A fitted model's guesses (not calculations):

melt-quenched amorphous Se₀.₅Sb₀.₃₉Ge₀.₁₁ by ML-r2SCAN+rVV10 (remark: a learned potential made the glass) → formation energy -0.1 eV/atom
melt-quenched amorphous Zr₀.₄₅Al₀.₄₄La₀.₁₁O₁.₇₂ by ML-r2SCAN+rVV10 (remark: a learned potential made the glass) → formation energy -3.5 eV/atom
melt-quenched amorphous In₀.₃₃Zn₀.₃₁W₀.₂₃Sn₀.₁₃O₁.₇₆ by ML-r2SCAN+rVV10 (remark: a learned potential made the glass) → formation energy -1.9 eV/atom
amorphous Sc85Zr15 oxynitride with 42% N by ML-r2SCAN+rVV10 (remark: a learned potential made the glass) → formation energy -2.9 eV/atom
melt-quenched amorphous S₀.₄₂Sb₀.₄₁Te₀.₁₇ by ML-r2SCAN+rVV10 (remark: a learned potential made the glass) → formation energy -0.1 eV/atom
melt-quenched amorphous Ti₀.₃₄Zn₀.₂₆Hf₀.₂₂Si₀.₁₈O₁.₇₄ by ML-r2SCAN+rVV10 (remark: a learned potential made the glass) → formation energy -3.0 eV/atom
melt-quenched amorphous Ti₀.₇₉Ge₀.₁₆Ta₀.₀₅O₂.₀₂ by ML-r2SCAN+rVV10 (remark: a learned potential made the glass) → formation energy -3.0 eV/atom
amorphous Te59Se41 by ML-r2SCAN+rVV10 (remark: a learned potential made the glass) → formation energy 0.1 eV/atom